Estimates from a network trained on simulations (not calculations)

Within ML-r2SCAN, LaIr2Ag2 (I4/mmm) is found to have a shear modulus of 37.7 GPa.